# Properties predicted by machine learning (not first-principles results)

We ran ML-r2SCAN+rVV10 on the (210) facet of Ti8Co6O25 in Pm-3m, no. 221 and found that its surface energy is 1.59 J m-2. We ran ML-r2SCAN meta-GGA on Ga17GdBrN3O22 in P21212, no. 18 (at 300 K) and found that its κL (isotopically pure) is 7.8 W/m-K.